ML-PBEsol + SOC gives Zr4BiN2S (P-6m2) a resistivity ρ at 300 K of 36.8 micro-ohm cm.
ML-PBEsol + SOC predicts that Rh2Ni3Ca2Ba3 (P6_322) has a resistivity ρ at 300 K of 71 micro-ohm cm.
ML-r2SCAN meta-GGA predicts that GaMgYCa (F-43m) has a resistivity ρ at 300 K of 29.9 micro-ohm cm.
ML-r2SCAN meta-GGA gives RhIrZn4 (I422) a resistivity ρ at 300 K of 17.0 micro-ohm cm.
ML-r2SCAN meta-GGA predicts that AlGa2Ta (Cm) has a resistivity ρ at 300 K of 28.5 micro-ohm cm.
ML-PBEsol + SOC gives RhSnSr (P4/nmm) a resistivity ρ at 300 K of 40.8 micro-ohm cm.
ML-DFT (PBEsol) predicts that LaTm (P-421m) has a resistivity ρ at 300 K of 96 micro-ohm cm.
ML-PBEsol + SOC predicts that Ga7SiAu8 (Pm-3m) has a resistivity ρ at 300 K of 23.5 micro-ohm cm.
ML-PBEsol + SOC gives Mo3Cr (P2/m) a resistivity ρ at 300 K of 10.2 micro-ohm cm.
ML-r2SCAN meta-GGA predicts that Hf7BaSiN11 (I4_1/amd) has a resistivity ρ at 300 K of 67 micro-ohm cm.
ML-DFT (PBEsol) predicts that ZrNb4Fe3Si5 (Pmmn) has a resistivity ρ at 300 K of 106 micro-ohm cm.
ML-DFT (PBEsol) predicts that InMg3Sc4 (I4/mmm) has a resistivity ρ at 300 K of 38.9 micro-ohm cm.
ML-r2SCAN meta-GGA predicts that GaAgAu2 (I-4) has a resistivity ρ at 300 K of 19.0 micro-ohm cm.
ML-r2SCAN meta-GGA gives Dy6Ni2Sn (Immm) a resistivity ρ at 300 K of 187 micro-ohm cm.
ML-DFT (PBEsol) predicts that Mn3Ti5 (P4/mmm) has a resistivity ρ at 300 K of 38.6 micro-ohm cm.
ML-r2SCAN meta-GGA predicts that ZnGaGeMo (P4/nmm) has a resistivity ρ at 300 K of 27.7 micro-ohm cm.
ML-r2SCAN meta-GGA gives Ba4Si (C2/m) a resistivity ρ at 300 K of 134 micro-ohm cm.
ML-DFT (PBEsol) gives FeMnGe (Pnma) a resistivity ρ at 300 K of 38.0 micro-ohm cm.
ML-r2SCAN meta-GGA gives Pd3W (Pm-3m) a resistivity ρ at 300 K of 23.5 micro-ohm cm.
ML-r2SCAN meta-GGA predicts that W2Ga2Nb3C3 (Cmmm) has a resistivity ρ at 300 K of 41.1 micro-ohm cm.
ML-DFT (PBEsol) predicts that Nb2YB (R3) has a resistivity ρ at 300 K of 102 micro-ohm cm.
ML-r2SCAN meta-GGA predicts that Zr8O3Cl2 (Amm2) has a resistivity ρ at 300 K of 113 micro-ohm cm.
ML-r2SCAN meta-GGA predicts that CaNi2Ga5 (Immm) has a resistivity ρ at 300 K of 12.8 micro-ohm cm.
ML-DFT (PBEsol) gives K2LiCN2 (P-1) a resistivity ρ at 300 K of 27.8 micro-ohm cm.